compound & space group & system & theory & remark & result \\
\hline
Al3PtAu3 & Pm-3m & - & ML-DFT-r2SCAN & - & formation energy per atom -0.48 eV/atom \\
P42/mnm Bi2MgO6(110) on P212121 BaSiO3(001) & - & - & ML-r²SCAN+rVV10 with HSE06 band edges & - & ΔE$_{v}$ (Bi$_{2}$MgO$_{6}$ relative to BaSiO$_{3}$) -0.19 eV \\
ZnSe0.6875Te0.3125/AlAs0.25Sb0.75 on InP(001) & - & - & ML-HSE06 + spin-orbit coupling & this method failed a lab check & ΔE$_{c}$ (AlAs$_{0.25}$Sb$_{0.75}$ relative to ZnSe$_{0.6875}$Te$_{0.3125}$) 0.29 eV \\
Li4Bi3 & Immm & - & ML-DFT-r2SCAN & - & predicted electronic band gap 0.00 eV \\
P-3m1 Ti2O(01-11) on Fm-3m MgO(100) & - & - & ML-r²SCAN+rVV10 & this method failed a lab check & ideal work of separation (W$_{sep}$) 1.25 J/m^2 \\
amorphous Zr$_{0.51}$B$_{0.25}$Sr$_{0.24}$O$_{0.58}$N$_{0.71}$ & - & - & ML-r²SCAN+rVV10 & a learned potential made the glass & Young's modulus (Y) 94 GPa \\
amorphous Hf$_{0.86}$Si$_{0.14}$O$_{2}$ & - & - & ML-r²SCAN+rVV10 & a learned potential made the glass & Young's modulus (Y) 138 GPa \\
amorphous In85Zn10Sb5 oxide & - & - & ML-DFT-r2SCAN & a learned potential made the glass & low-frequency dielectric constant 15.9 \\
SrMg3SiN4 & I41/a & Al on Si's site & ML-DFT-HSE06 & further charges may be stable & (-/0) level relative to the valence band maximum 0.47 eV \\
F-43m ScPtSb(110)/R3m GeTe(11-20) & - & - & ML-r²SCAN+rVV10 & this method failed a lab check & ideal work of separation (W$_{sep}$) 1.36 J/m^2 \\
gallium aluminum nitride GaAlN$_{2}$ & P-4m2 & Al and Ga on each other's sites, charge: 0 & ML-DFT-r2SCAN & - & site-exchange energy for two neighboring atoms -0.03 eV \\
Ti5MnCo6 & Cmmm & - & ML-DFT-r2SCAN & - & shear modulus 96 GPa \\
SrCuSbOSe2 & P21/m & C on O's site & ML-DFT-HSE06 & further charges may be stable & (-/0) level relative to the valence band maximum 0.51 eV \\
SrRuTeO$_{6}$ & P-31c & - & ML-DFT-r2SCAN & - & ε$_{s}$ 11.1 \\
intermetallic RhCu$_{2}$Ta & Cmme & (111)-oriented surface & ML-r²SCAN+rVV10 & - & WF 4.63 eV \\
rhenium diboride-type ReB$_{2}$(10−10)/CuAu(101) interface & - & - & ML-r²SCAN+rVV10 & this method failed a lab check & separation work 3.37 J/m^2 \\
cesium potassium thallium oxide Cs$_{2}$KTlO$_{3}$ & C2/m & - & ML-r²SCAN+rVV10 & - & formation energy per atom -1.28 eV/atom \\
YIn(BO$_{3}$)$_{2}$ & R-3 & - & ML-DFT-HSE06 & - & predicted electronic band gap 5.87 eV \\
LaYGe2BiPO12 & P21 & - & ML-DFT-r2SCAN & - & compression modulus 110 GPa \\
cobalt thiophosphate & R-3 & - & ML-PBEsol+U & without LO-TO splitting & top zone-centre optical mode 579 cm⁻¹ \\
Al$_{4}$GeC$_{4}$ & P6$_{3}$mc & - & ML-r²SCAN+rVV10 & - & average lattice thermal conductivity κ$_{L}$ at 300 K without isotope scattering (Boltzmann transport equation, r2SCAN) 26.0 W m-1 K-1 \\
Ba$_{8}$Bi$_{3}$AsSe$_{2}$ & P1 & temperature: 300 & ML-DFT-r2SCAN & - & average lattice thermal conductivity κ$_{L}$ at 300 K without isotope scattering (Boltzmann transport equation, r2SCAN) 0.58 W m-1 K-1 \\
CaTb$_{14}$Te$_{7}$C$_{12}$ & P6$_{3}$/mmc & - & ML-DFT-r2SCAN & - & plasma energy ħω_p 1.73 eV \\
neodymium yttrium scandium selenide Nd$_{2}$YScSe$_{6}$ & Pnma & - & ML-r²SCAN+rVV10 & - & shear modulus 34.6 GPa \\
Co$_{64}$B$_{20}$Fe$_{11}$P$_{5}$ glass & - & - & ML-DFT-r2SCAN & a learned potential made the glass; the modulus is about 15% above a fully relaxed glass's & Young's modulus (Y) 181 GPa \\
SrAl4O7 & Pmn21 & O vacancy, in the growth that favours it most & ML-r²SCAN with HSE06 band edges & further charges may be stable & defect formation energy at mid-gap -0.30 eV \\
Ge$_{2}$P$_{2}$Se$_{6}$ & P2$_{1}$/c & - & ML-HSE06 with spin-orbit coupling where it matters, averaged at 300 K, over all directions & - & direction-averaged hole mass from HSE06 0.96 mₑ \\
PdSnS3 & C2/m & - & ML-r²SCAN and r²SCAN+rVV10 & - & ε$_{s}$ 9.4 \\
O impurity in Pd at T = 800 K & - & - & ML-DFT-r2SCAN & - & grain-boundary segregation free energy ΔG$_{seg}$ -0.51 eV \\
NiAl(110) on MoO2(010) (tugarinovite structure) & - & - & ML-r²SCAN+rVV10 & this method failed a lab check & separation work 1.53 J/m^2 \\
yttrium chromium sulfide YCrS$_{3}$ & P2$_{1}$/c & S vacancy hopping, ion charge: -2, path: the easiest & ML-r²SCAN+U on a learned potential's paths & - & barrier height for migration 0.93 eV \\
intermetallic Y$_{2}$AgGa$_{3}$ & P3m1 & - & ML-DFT-r2SCAN & - & predicted electronic band gap 0.00 eV \\